These calculated values have been blurred a little, so none is exact.

Note that the approximate r2SCAN segregation energy at the deepest site for Y in Ir at 450 K is -1.91 eV.
We consider Ru migration by the vacancy mechanism in TaC (Fm-3m, rock-salt, on Ta's site, paired with a vacancy of Ta) (remark: The lowest form has the vacancy as far from the guest as the definition allows, so they may repel, and be kept together only by the definition), for which the approximate r2SCAN migration barrier (in all three dimensions) is about 5.14 eV.
With exchange and correlation described by approximate r2SCAN, the lowest energy found relative to the nearest pair (charge -2, 4.37 Å apart) for Li on the Al site next to Sc on the Al site in 2H-aluminum nitride is 0.02 eV.
Q: What is the approximate HSE06 binding energy (positive if they attract) (Fermi level at the conduction band's bottom) for B on the Si site next to La on the Hf site in hafnon (hafnium silicate)? A: about -0.26 eV.
As for Mg on Ti's site next to N on O's site in anatase TiO2 (I41/amd), the metastable transition level below conduction band (-1/-2) with approximate HSE06 comes out at 1.95 eV.
Property: vacancy formation energy; system: Au migration by the vacancy mechanism in Al (Fm-3m, fcc, on Al's site, paired with a vacancy of Al); approximate r2SCAN value: about 0.30 eV.
The short answer is that the approximate HSE06 transition level above valence band (+2/+1) for Cl on the S site next to F on the S site in molybdenite (molybdenum disulfide) (P6$_{3}$/mmc, no. 194) (remark: Cl_S–F_S(+2) has its parts in two layers) is about 0.6 eV.
The table lists the approximate r2SCAN shift of the band offsets (InAs less GaSb) for N in place of Sb at the interface of InAs on GaSb(001) (0.66×10¹⁴ per cm²) as 0.06 eV.
For the Fe-on-Al or Fe-on-In substitutional defect at the interface of In$_{0.5}$Al$_{0.5}$As on (001) InP (sheet concentration of 1.43×10¹⁴ atoms/cm²), the segregation energy (from the interior of InP) expected from approximate r2SCAN is about -0.1 eV.
With the approximate HSE06 functional, the migration barrier (along [0 0 1]) for diffusion of the $\mathrm{Be_{Ga}}$-$\mathrm{v_{Ga}}$ complex in β-gallium oxide (-4 charge state) (remark: The guest and the vacancy have formal charges of one sign, so they may repel, and be kept together only by the definition) works out to about 1.3 eV.
The predicted valence offset (film less substrate) for the BaMoO$_{4}$(001)/KI(100) interface, using approximate r2SCAN+rVV10 with HSE06 band edges, is about -2.38 eV.
